1. TaHf2GaO8 (No. 44): ML-DFT-r2SCAN transverse sound velocity 3.11 km s⁻¹